Neural-network predictions (not calculations)

Calculations on Cmcm ZrSi(001) on P4/nmm ZrSiS(001) with ML-r2SCAN+rVV10 (remark: this method failed a lab check) yield a separation work of 1.1 J/m².
With ML-r2SCAN+rVV10, we obtain for trigonal HfSe2 (0001) with a rhombohedral CdCl2 (0001) overlayer (remark: this method failed a lab check) a separation work of 0.2 J/m².